Estimates for ideal, clean interfaces

tetragonal CuAl<sub>2</sub>(101) deposited on hexagonal Pt<sub>2</sub>Si<sub>3</sub>(10-10) was studied in ML-r2SCAN+rVV10, where its interfacial work of separation equals 2.27 J/m².

Within ML-r2SCAN+rVV10, tetragonal Hf<sub>3</sub>Te<sub>2</sub>(001) deposited on t-HfO<sub>2</sub>(100) (remark: this method failed a lab check: work of separation) is found to have an interfacial work of separation of 0.45 J/m².

Within ML-r2SCAN+rVV10, α-Co<sub>2</sub>Si(001) deposited on monoclinic TaTe<sub>2</sub>(20-1) is found to have an interfacial work of separation of 1.15 J/m².

Within ML-r2SCAN+rVV10, tetragonal TiAl<sub>3</sub>(101) deposited on tetragonal ScVO<sub>4</sub>(110) (remark: this method failed a lab check: work of separation) is found to have an interfacial work of separation of 2.16 J/m².